compound; symmetry; functional; bulk modulus [GPa]
Zn22V3Al2Zr3; Cm; ML-DFT-r2SCAN; 108
Ba2MgMnSi2Pt; Pmmm; ML-DFT-r2SCAN; 45.8